Estimates, from a fitted model

# ML-estimated band gap [eV]; ML-estimated formation energy [eV/atom]; ML-estimated highest phonon frequency [cm⁻¹]; ML-estimated average atomic volume [Å^3]; ML-estimated static dielectric constant
Dy2SiS5: 2.65, -1.79, 553, 21.1, 14
La2Ga0.297Al0.033SbS5: 1.88, -1.67, 384, 24.2, 23
SmNb2O4Cl: 1.26, -2.89, 690, 14.49, 16
Sb3BrO4: 2.90, -1.36, 648, 19.15, 16
CuGa0.59Cr0.41O2: 2.88, -1.66, 750, 11.11, 9
Tb1.98Ho0.02As2O7: 4.80, -2.72, 849, 13.80, 11
Cd0.6Hg0.4S: 1.62, -0.54, 313, 25.1, 12
NdVAsO: 0.25, -2.10, 435, 16.91, 18
Bi2Te2Se0.95S0.05: 0.27, -0.21, 163, 32.2, 90
AgGaS1.34Se0.66: 2.37, -0.59, 360, 22.2, 9
Ga3YSe3S3: 2.46, -1.22, 376, 23.6, 12
Ge0.997Se0.5O0.5: 1.57, -0.73, 605, 20.6, 16
Zr0.85Ce0.15O2: 3.72, -3.77, 738, 11.98, 24
In0.9Al0.1F3: 6.92, -2.90, 624, 14.17, 6.3
Tm2AlRb3Sb2P2: 1.10, -0.88, 380, 31.9, 13
Pr0.96Nd0.04W2O9: 3.42, -2.50, 994, 14.94, 13
SnAg2SrS4: 1.59, -0.86, 352, 23.6, 13
Ba3C2Cr4O16: 1.78, -2.30, 1357, 14.34, 10
InCl3: 5.10, -1.40, 309, 26.5, 6.4
Sc2CeI3O12: 3.14, -1.95, 832, 14.48, 14
Ag3As0.9P0.1Se4: 1.05, -0.11, 319, 24.6, 12
Cu3Cd2In2.94Fe0.06Se8: 1.30, -0.55, 222, 25.3, 12
Tl4ZrTe4: 0.88, -0.54, 182, 32.8, 29
Eu3Ge4Sb4TeSe12: 1.36, -0.79, 259, 27.9, 22
P0.05B0.95: 2.29, -0.18, 1180, 7.83, 10
PtMnLa2O6: 1.35, -2.61, 624, 12.71, 19
B15K: 0.58, -0.12, 1204, 8.49, 11
AgAl0.3Ga0.7O2: 2.60, -1.69, 709, 11.91, 11
In3CuAs2Te2: 0.54, -0.30, 219, 28.5, 14
Zn0.87Co0.13O: 3.24, -1.73, 594, 11.87, 9
TlRbTe2: 0.82, -0.62, 155, 37.1, 13
V2GdLaO8: 3.48, -3.15, 889, 14.11, 12